According to an ML model of a learned potential, a-S-Te-As-Sb (28 at.% Te, 27 at.% As and 12 at.% Sb, balance S) has a ρ_mass of 4.46 g/cm³.
At the ML-r2SCAN meta-GGA level, a (210) slab of HfFe4Ge2 (Fm-3m) shows a surface energy per unit area of 1.78 J/m².
According to ML-r2SCAN+rVV10 with HSE06 band edges, an α-Cr2O3(01-12)/monoclinic HfSe3(001) junction has a valence band offset of Cr2O3 with respect to HfSe3 of -1.10 eV.
At the ML model of a learned potential level, a-Te-Ge-As-Si-Ga (25 at.% Ge, 15 at.% As, 15 at.% Si and 4 at.% Ga, balance Te) shows a ρ_mass of 4.82 g/cm³.